# Predictions of a model fitted to DFT for possibly hypothetical materials (not first-principles results)

| Formula | Symmetry | Case | Method | Result |
|---|---|---|---|---|
| C14H18Br2Cl2Ta2 | P-1 | - | ML-r2SCAN+rVV10 | estimated ∂Eg/∂(ln V) 0.63 eV |
| La26Si3P12Br21 | P-4m2 | - | ML-r2SCAN+rVV10 | N(EF) including spin-orbit coupling 0.321 per eV per atom |
| Pu5Al2Ge | I4/mcm | - | ML-DFT (r2SCAN) | bulk resistivity × electron mean free path 35.0 ×10⁻¹⁶ Ω m² |
| Cr2O3Ca | Amm2 | calculated at 300 K | ML-r2SCAN+U | lattice component of thermal conductivity (κl) 8.6 W m⁻¹ K⁻¹ |